| Formula | Symmetry | Functional | Result |
|---|---|---|---|
| Ca4ZrNb3C8 | R-3m | ML-r²SCAN | reflectance (550 nm) 41.9 % |
| MgTi₃Ir₄ | No. 166 | ML-r²SCAN | rms Fermi velocity 2.79 ×10⁵ m/s |